# Predictions of a model fitted to DFT for known or invented materials (not first-principles results)

According to ML-r2SCAN with HSE06 band edges, β-Ga₂O₃(100) with a Ta overlayer (remark: this method failed a lab check) has an electron barrier of 0.22 eV.
At the ML-r2SCAN with HSE06 band edges level, YH2 on Si(001), with segregated B (remark: this method failed a lab check) shows an electron barrier of 0.19 eV.
At the ML-r2SCAN with HSE06 band edges level, IrTe2 on AlGaN2(0001) (remark: this method failed a lab check) shows an electron barrier of 1.26 eV.
At the ML-r2SCAN with HSE06 band edges level, InAlP₂(110) with a RhTe overlayer (remark: this method failed a lab check) shows an electron barrier of 1.24 eV.
At the ML-r2SCAN with HSE06 band edges level, AlGaAs₂(110) with a HfRu overlayer (remark: this method failed a lab check) shows an electron barrier of 0.76 eV.
According to ML-r2SCAN with HSE06 band edges, YC2 on AlGaN2(0001) (remark: this method failed a lab check) has an electron barrier of 0.94 eV.
According to ML-r2SCAN with HSE06 band edges, O-terminated diamond(110) with a Hf₂Si overlayer (remark: this method failed a lab check) has an electron barrier of 2.99 eV.
At the ML-r2SCAN with HSE06 band edges level, 4H-SiC(0001̄) with an Au₅Sn overlayer (remark: this method failed a lab check) shows an electron barrier of 1.24 eV.
At the ML-r2SCAN with HSE06 band edges level, AlGaN₂(0001) with an YH₂ overlayer (remark: this method failed a lab check) shows an electron barrier of 0.80 eV.
At the ML-r2SCAN with HSE06 band edges level, ScB12 on c-BN(110) (remark: this method failed a lab check) shows an electron barrier of 2.69 eV.
According to ML-r2SCAN with HSE06 band edges, In₂AsP(001) with a Ca₅Ag₃ overlayer (remark: this method failed a lab check) has an electron barrier of -0.44 eV.
According to ML-r2SCAN with HSE06 band edges, GaSb(100) with a TiP overlayer (remark: this method failed a lab check) has an electron barrier of 0.43 eV.